Surrogate-model predictions

According to ML-predicted HSE06, Cr at an interstitial site next to one Cu atom in an interstitial position in alpha-Al2O3 in R-3c has a binding energy of the -2 complex of 0.82 eV.
At the surrogate HSE06 level, the Na_i defect directly beside one Si atom in place of a host N atom in wurtzite GaN in P63mc (remark: shallow levels aren't counted) shows a ε(+2/+1) referenced to the valence band edge of 0.76 eV.